Estimates from a network trained on simulations for real and hypothetical materials

Crystal & Symmetry & Functional & Position of the reflectivity dip [nm] \\
\hline
Ti6Rh5Ag & Immm & ML-DFT (r2SCAN) & 527 \\
Mn2CoSn2Ir3W2 & C2 & ML-DFT (r2SCAN) & 559 \\